- Ag (001)/MgSiN2 (010) stack: ML-r2SCAN+rVV10 with HSE06 band edges Schottky barrier to the conduction band 2.94 eV
- Si4Sn3S19 in Cmmm, P on S's site: ML-HSE (remark: further charges may be stable) transition level ε(+/0) measured from the VBM 0.60 eV
- GeNb2O6 in No. 15, Ni on the Nb site: an ML model of the study of a defect (r2SCAN, against HSE06's band edges) (remark: further charges may be stable) defect formation energy for a midgap Fermi level, minimized over the allowed atomic chemical potentials 2.09 eV
- ordered In0.2Ga0.8As in No. 44, Ga interstitial, growth conditions giving the lowest defect formation energy: ML-r2SCAN+rVV10 with HSE06 band edges (remark: further charges may be stable) defect formation energy E^f for a mid-gap Fermi level 2.53 eV